Ni10P2Se3 [P4/mmm]; ML-HSE06+D3; estimated bandgap: 0.00 eV
MoSi2 (110)/1L GaTe; ML-r2SCAN+rVV10; unrelaxed work of separation W_sep: 0.81 J m⁻²
Cu4ScSn3Te8 (copper scandium tin telluride) [R-3m], (11-20) slab; ML-r²SCAN; work function Φ: 4.90 eV
amorphous silicon hafnium yttrium oxynitride (Hf/(Si+Hf+Y) = 0.22, Y/(Si+Hf+Y) = 0.2, N/(N+O) = 0.5); ML-r²SCAN (remark: a learned potential made the glass); static dielectric constant: 12.9